# Approximate values from a learned model (not first-principles results)

[ML-r²SCAN+rVV10] trigonal PtSe2(0001)/cubic CuCl(110) (remark: this method failed a lab check): work of separation = 0.30 J/m²
[ML-r²SCAN+rVV10] tetragonal TaO2(100)/tetragonal AlInAs2(100) [zincblende (110)] (remark: this method failed a lab check): work of separation = 0.99 J/m²
[ML-r²SCAN+rVV10] rhombohedral RbNdSe2(0001)/cubic InP(110) (remark: this method failed a lab check): work of separation = 0.23 J/m²
[ML-r²SCAN+rVV10] cubic PtIn2(110)/6H SiC(10-10) (remark: this method failed a lab check): work of separation = 2.65 J/m²